According to ML-r2SCAN+U+rVV10 shifted to the HSE06 gap, Ga$_3$OF$_{11}$ (space group P$\bar{1}$, triclinic) has a refractive index n (λ = 589 nm) of 1.5.
According to ML-r2SCAN+U shifted to the HSE06 gap, RbLaP$_2$O$_7$ (space group P2$_1$/c, monoclinic) has a refractive index n (λ = 589 nm) of 1.6.
At the ML-r2SCAN shifted to the HSE06 gap level, Mg$_5$I$_2$O$_{12}$ (space group P1, triclinic) shows a refractive index n (λ = 589 nm) of 1.8.
According to ML-r2SCAN shifted to the HSE06 gap, KMoO$_3$F (space group P2$_1$/m, monoclinic) has a refractive index n (λ = 589 nm) of 1.9.
At the ML-r2SCAN+rVV10 shifted to the HSE06 gap level, ScPoBr (space group P3m1, trigonal) shows a refractive index n (λ = 589 nm) of 3.5.
According to ML-r2SCAN+rVV10 shifted to the HSE06 gap, C$_{38}$H$_8$F$_{20}$Cr$_2$N$_2$Se$_8$ (space group P$\bar{1}$, triclinic) has a refractive index n (λ = 589 nm) of 2.2.
According to ML-r2SCAN shifted to the HSE06 gap, LiTeF$_5$ (space group Cc, monoclinic) has a refractive index n (λ = 589 nm) of 1.6.
According to ML-r2SCAN shifted to the HSE06 gap, Mg$_2$GaSbO$_6$ (space group R3, rhombohedral) has a refractive index n (λ = 589 nm) of 1.9.
According to ML-r2SCAN+U shifted to the HSE06 gap, CrV$_3$(KO$_3$)$_4$ (space group R32, rhombohedral) has a refractive index n (λ = 589 nm) of 2.0.
According to ML-r2SCAN+rVV10 shifted to the HSE06 gap, CaSnS3 (space group R-3) has a refractive index n (λ = 589 nm) of 2.7.
At the ML-r2SCAN+U shifted to the HSE06 gap level, MgCrS$_4$ (magnesium chromium sulfide) (space group Pnma, orthorhombic) shows a refractive index n (λ = 589 nm) of 3.2.
At the ML-r2SCAN+U shifted to the HSE06 gap level, Cu$_4$OF$_5$ (space group P2/c, monoclinic) shows a refractive index n (λ = 589 nm) of 2.2.
At the ML-r2SCAN shifted to the HSE06 gap + SOC level, SnNiF4 (space group Cmc21) shows a refractive index n (λ = 589 nm) of 1.8.
At the ML-r2SCAN shifted to the HSE06 gap level, Ca$_2$CuCoN$_2$ (calcium copper cobalt nitride) (space group Pmmm, orthorhombic) shows a refractive index n (λ = 589 nm) of 3.3.
According to ML-r2SCAN shifted to the HSE06 gap, ScGa$_2$AlSe$_6$ (scandium gallium aluminum selenide) (space group Pm, monoclinic) has a refractive index n (λ = 589 nm) of 2.7.
At the ML-r2SCAN+rVV10 shifted to the HSE06 gap level, KNaHg4Cl10 (space group P21/m) shows a refractive index n (λ = 589 nm) of 1.9.
At the ML-r2SCAN shifted to the HSE06 gap level, Cr$_2$Cu$_2$Ge$_2$PdS$_{10}$ (space group P$\bar{1}$, triclinic) shows a refractive index n (λ = 589 nm) of 3.4.
According to ML-r2SCAN+rVV10 shifted to the HSE06 gap, Bi2CaO4 (space group R-3m) has a refractive index n (λ = 589 nm) of 2.3.
At the ML-r2SCAN shifted to the HSE06 gap level, TlKTiSe3 (space group P21/m) shows a refractive index n (λ = 589 nm) of 3.5.
At the ML-r2SCAN shifted to the HSE06 gap level, Na$_2$NiNp$_3$O$_{12}$ (sodium nickel neptunium oxide) (space group C2/m, monoclinic) shows a refractive index n (λ = 589 nm) of 2.2.
According to ML-r2SCAN+rVV10 shifted to the HSE06 gap, Li$_{21}$HC$_{11}$N$_6$O$_{10}$ (space group P$\bar{1}$, triclinic) has a refractive index n (λ = 589 nm) of 1.8.
According to ML-r2SCAN+U+rVV10 shifted to the HSE06 gap, Cd$_2$MgBr$_6$ (cadmium magnesium bromide) (space group P2$_1$/c, monoclinic) has a refractive index n (λ = 589 nm) of 2.0.
At the ML-r2SCAN+U shifted to the HSE06 gap level, Mn5NbP6Ir12O12 (space group P1) shows a refractive index n (λ = 589 nm) of 3.8.
At the ML-r2SCAN shifted to the HSE06 gap level, hexagonal RaSnSi3O9 (space group P-6c2, #188) shows a refractive index n (λ = 589 nm) of 1.6.
At the ML-r2SCAN shifted to the HSE06 gap level, Li4PbPdO6 (space group P-3m1) shows a refractive index n (λ = 589 nm) of 2.3.
At the ML-r2SCAN+rVV10 shifted to the HSE06 gap level, Cs$_2$ZnTe$_2$ (cesium zinc telluride) (space group Ibam, orthorhombic) shows a refractive index n (λ = 589 nm) of 2.3.
According to ML-r2SCAN+rVV10 shifted to the HSE06 gap, C$_{10}$H$_{13}$BrN$_6$O$_3$ (space group P$\bar{1}$, triclinic) has a refractive index n (λ = 589 nm) of 1.8.
At the ML-r2SCAN+rVV10 shifted to the HSE06 gap level, K$_8$As$_2$Te (space group R$\bar{3}$m, rhombohedral) shows a refractive index n (λ = 589 nm) of 2.8.
At the ML-r2SCAN+rVV10 shifted to the HSE06 gap level, C4H4N2O3 (space group P-1) shows a refractive index n (λ = 589 nm) of 1.8.
At the ML-r2SCAN+rVV10 shifted to the HSE06 gap level, PaSbO$_4$ (space group C2/m, monoclinic) shows a refractive index n (λ = 589 nm) of 2.3.
At the ML-r2SCAN+U shifted to the HSE06 gap level, Mg2SnMnO4 (space group I-42m) shows a refractive index n (λ = 589 nm) of 2.3.
At the ML-r2SCAN+rVV10 shifted to the HSE06 gap level, ReH$_{31}$C$_{35}$N$_2$O$_6$ (space group R$\bar{3}$, rhombohedral) shows a refractive index n (λ = 589 nm) of 1.9.